# A fitted model's guesses (not simulated directly)

## Ni2Pd2Ca2As3 (I-4m2)
ML-r2SCAN results
least unscreened plasma energy over polarisations: 3.0 eV

## Cu9In4Al2LuDy2 (P-3m1)
ML-r2SCAN results
least unscreened plasma energy over polarisations: 4.0 eV

## BiLa4As (I4mm)
ML-r2SCAN results
least unscreened plasma energy over polarisations: 1.6 eV

## Co14AlTi4Ge2B4 (P-1)
ML-r2SCAN results
least unscreened plasma energy over polarisations: 1.3 eV

## Y4Mg9Zn2GePd14 (P1)
ML-r2SCAN results
least unscreened plasma energy over polarisations: 3.4 eV

## Ba3Pt12Hf (P6/mmm)
ML-r2SCAN results
least unscreened plasma energy over polarisations: 2.2 eV

## NiCoTaB2 (I-4m2)
ML-r2SCAN results
least unscreened plasma energy over polarisations: 4.2 eV

## MnCsTe2 (I-4m2)
ML-r2SCAN+rVV10 results
least unscreened plasma energy over polarisations: 1.6 eV

## Au2RhSe6 (C2/m)
ML-r2SCAN+rVV10 results
least unscreened plasma energy over polarisations: 1.0 eV

## Ag5Ca2Si12 (R-3m)
ML-r2SCAN results
least unscreened plasma energy over polarisations: 1.8 eV

## In3FeLa2 (Fmmm)
ML-r2SCAN results
least unscreened plasma energy over polarisations: 1.9 eV

## AlRhTa (P63/mmc)
ML-r2SCAN results
least unscreened plasma energy over polarisations: 4.3 eV

## AlHf3Ge12 (P4/mmm)
ML-r2SCAN results
least unscreened plasma energy over polarisations: 5.3 eV

## HfPd4Sc5 (P4/mmm)
ML-r2SCAN results
least unscreened plasma energy over polarisations: 3.2 eV

## PbLaDy (P-1)
ML-r2SCAN results
least unscreened plasma energy over polarisations: 1.6 eV

## In3Fe7NiB3Pt (P3m1)
ML-r2SCAN results
least unscreened plasma energy over polarisations: 2.6 eV

## AgSe8Sn2 (C2/m)
ML-r2SCAN results
least unscreened plasma energy over polarisations: 0.8 eV

## AgAcV2 (P4/mmm)
ML-r2SCAN results
least unscreened plasma energy over polarisations: 2.3 eV

## Ni7Pd3 (P63mc)
ML-r2SCAN results
least unscreened plasma energy over polarisations: 4.9 eV

## RhBa2Si3 (P-62m)
ML-r2SCAN results
least unscreened plasma energy over polarisations: 1.1 eV

## Nb2Sb5 (Cmmm)
ML-r2SCAN results
least unscreened plasma energy over polarisations: 1.8 eV

## Au3Sc2Ti (P4/mmm)
ML-r2SCAN results
least unscreened plasma energy over polarisations: 3.9 eV

## Al9Ni2Ca (I41/amd)
ML-r2SCAN results
least unscreened plasma energy over polarisations: 3.0 eV

## Cu2Al (P-3m1)
ML-r2SCAN results
least unscreened plasma energy over polarisations: 7.6 eV

## Sn3ZnGe2As2N4 (R-3m)
ML-r2SCAN+rVV10 results
least unscreened plasma energy over polarisations: 1.9 eV

## GaSn4Ag15 (P4/mmm)
ML-r2SCAN results
least unscreened plasma energy over polarisations: 7.1 eV

## AlTi3 (Pmm2)
ML-r2SCAN results
least unscreened plasma energy over polarisations: 1.8 eV

## VZrGe2 (P-3m1)
ML-r2SCAN results
least unscreened plasma energy over polarisations: 2.1 eV

## NbSc2Hf6Nd (P1)
ML-r2SCAN results
least unscreened plasma energy over polarisations: 2.0 eV

## AuPdSc (P-62m)
ML-r2SCAN results
least unscreened plasma energy over polarisations: 3.4 eV

## Ti4VCr9Mo3W3 (Cmmm)
ML-r2SCAN results
least unscreened plasma energy over polarisations: 3.6 eV

## TcTa11Ge24 (Pmmm)
ML-r2SCAN results
least unscreened plasma energy over polarisations: 2.0 eV